Rough figures, taken from calculations and perturbed at random

Calculations on B on Mg's site next to Sc on Mg's site in MgO (space group Fm-3m) with approximate HSE06 yield a binding energy (positive if they attract) (B_Mg(-1) + Sc_Mg(+1) → B_Mg–Sc_Mg(0)) of 0.96 eV.
With approximate HSE06, we obtain for the 1NN complex of substitutional B on the Si site with one B atom in place of a host Si atom in 3C-SiC a binding energy of the -1 complex of 0.16 eV.
With approximate HSE06, we obtain for a complex of H at an interstitial site and As substituting for Ga at nearest-neighbour separation in cubic GaAs an energy of the +1/-1 transition below the conduction band bottom of -0.04 eV.
Calculations on interstitial Li immediately neighbouring a single C atom replacing O in m-HfO2 with approximate HSE06 (remark: the host may rearrange around C_O–Li_i(+7); C_O–Li_i(+7) may not be converged; the host may rearrange around C_O(+6); C_O(+6) may not be converged) yield a binding energy (positive if they attract) (C_O(+6) + Li_i(+1) → C_O–Li_i(+7)) of -0.58 eV.
Calculations on a Ge_Si substitution next to a K_i interstitial in α-quartz SiO2 with approximate HSE06 yield a neutral complex dissociation energy of 1.74 eV.
With approximate r2SCAN, we obtain for vacancy-mediated W_Al (V_Al partner) in Al (fcc) a diffusion barrier (in all three dimensions) of 2.65 eV.
Calculations on La on Al's site next to interstitial Cu in alpha-Al2O3 (space group R-3c) with approximate HSE06 (remark: La_Al–Cu_i(+4) may not be converged) yield a position of the +4/+3 level above the VBM of -0.4 eV.
Calculations on F_O bound to a nearest-neighbour O vacancy in the +1 charge state in ZrSiO4 (zircon-type) with approximate r2SCAN (remark: At the highest saddle the closed shell isn't the lowest electronic state) yield a migration barrier (in all three dimensions) of 4.22 eV.
Calculations on aluminum on the germanium site paired with substitutional arsenic on the germanium sublattice in rutile GeO2 (space group P42/mnm) with approximate HSE06 yield a neutral complex dissociation energy of 4.39 eV.
Calculations on Al in place of one Ga atom next to S on the N site in wurtzite GaN with approximate HSE06 yield a binding energy at E_F = the valence band's top of -0.55 eV.
With approximate HSE06, we obtain for C on O's site next to a vacancy of O in HfZrO4 (space group Pc) (an ordered alloy) a thermodynamic charge transition level (-2/-4) from the valence band of 5.3 eV.
Calculations on chlorine substituting for oxygen next to tantalum at a zirconium site in monoclinic ZrO2 (space group P21/c) with approximate HSE06 yield a binding energy with pair and constituents neutral of 1.19 eV.
Calculations on a nearest-neighbor pair of Te substituting for As and substitutional Be on the Ga sublattice in CuAu-I ordered InGaAs2 (an ordered alloy) with approximate HSE06 yield a binding energy (positive if they attract) (between neutral defects) of 1.01 eV.
With approximate r2SCAN, we obtain for diffusing Pt interstitials in charge state 0 in BeO (wurtzite) an energy barrier for diffusion (excluding formation) (within the (0 0 1) plane) of 0.74 eV.
Calculations on the Zn_Al-V_Al complex in 2H-AlN with approximate HSE06 (remark: Zn_Al–v_Al(-4) may not be converged; Zn_Al–v_Al can rearrange into a lower defect; v_Al can rearrange into a lower defect) yield an energy released by the reaction Zn_Al(-1) + v_Al(-3) → Zn_Al–v_Al(-4) of -1.48 eV.
With approximate HSE06, we obtain for Zr_In + V_In complex with charge -2 in zinc-blende InP a kinetic barrier to long-range diffusion (in all three dimensions) of 1.05 eV.